# ML estimates for known or invented materials

ML-r2SCAN+rVV10 predicts that a film of Fm-3m KCl(100) on Fm-3m Ir2P(111) (remark: this method failed a lab check) has a work per unit area to separate the interface into two free surfaces of 0.5 J/m^2.
ML-r2SCAN+rVV10 predicts that a film of Im-3m Nb(111) on Pm-3m NiAl(110) (remark: this method failed a lab check) has a work per unit area to separate the interface into two free surfaces of 3.4 J/m^2.
ML-r2SCAN+rVV10 predicts that a film of Pm-3m TbHg(100) on Pnma PdGe(111), lattice match 3 (remark: this method failed a lab check) has a work per unit area to separate the interface into two free surfaces of 3.4 J/m^2.
ML-r2SCAN+rVV10 predicts that a film of F-43m GaP(110) on P-6m2 WC(10-10), lattice match 3 (remark: this method failed a lab check) has a work per unit area to separate the interface into two free surfaces of 1.9 J/m^2.
ML-r2SCAN+rVV10 gives a film of P21/m Ta2Se3(10-1) on P-3m1 Sm2O2S(0001), lattice match 2 (remark: this method failed a lab check) a work per unit area to separate the interface into two free surfaces of 0.6 J/m^2.
ML-r2SCAN+rVV10 gives P-3m1 MgO2H2(0001) on P4/mmm Ca3BN3(110) (remark: this method failed a lab check) a work per unit area to separate the interface into two free surfaces of 0.8 J/m^2.
ML-r2SCAN+rVV10 predicts that a film of Pbca PdS2(001) on Fm-3m ZrO2(110) (remark: this method failed a lab check) has a work per unit area to separate the interface into two free surfaces of 0.6 J/m^2.
ML-r2SCAN+rVV10 predicts that a film of F-43m CuI(110) on P42/mnm SnO2(100), lattice match 2 (remark: this method failed a lab check) has a work per unit area to separate the interface into two free surfaces of 0.4 J/m^2.
ML-r2SCAN+rVV10 predicts that a film of P63/mmc Ta4AlC3(0001) on I4/mmm Pt2Si(101) (remark: this method failed a lab check) has a work per unit area to separate the interface into two free surfaces of 4.0 J/m^2.
ML-r2SCAN+rVV10 gives a film of C2/c Y2SiO5(20-1) on Fm-3m TiN(100), lattice match 2 (remark: this method failed a lab check) a work per unit area to separate the interface into two free surfaces of 1.2 J/m^2.
ML-r2SCAN+rVV10 gives a film of Pbca HfO2(010) on P63mc AlN(11-20) (remark: this method failed a lab check) a work per unit area to separate the interface into two free surfaces of 4.3 J/m^2.
ML-r2SCAN+rVV10 gives a film of F-43m ZnTe(111)B on C2/c Ta2O5(100) (remark: this method failed a lab check) a work per unit area to separate the interface into two free surfaces of 0.5 J/m^2.
ML-r2SCAN+rVV10 predicts that a film of Pm-3m KHgF3(110) on Ia-3 Lu2O3(100) (remark: this method failed a lab check) has a work per unit area to separate the interface into two free surfaces of 2.1 J/m^2.
ML-r2SCAN+rVV10 gives P-3m1 MgO2H2(0001) on C2/c MgGeO3(100) (remark: this method failed a lab check) a work per unit area to separate the interface into two free surfaces of 0.8 J/m^2.
ML-r2SCAN+rVV10 predicts that a film of Fm-3m NaBr(100) on Cmc21 BaMgF4(010) (remark: this method failed a lab check) has a work per unit area to separate the interface into two free surfaces of 0.4 J/m^2.
ML-r2SCAN+rVV10 predicts that P-6m2 WN(0001) on F-43m CuI(111)A, fit 2 (remark: this method failed a lab check) has a work per unit area to separate the interface into two free surfaces of 1.8 J/m^2.